| Crystal | Space group | System | Method | Remark | (+/0) CTL above the VBM [eV] |
|---|---|---|---|---|---|
| GaTlSi₂O₆ | P1 | Nb substituting for Si (Nb_Si) | ML-r2SCAN with HSE06 band edges | further charges may be stable | 3.53 |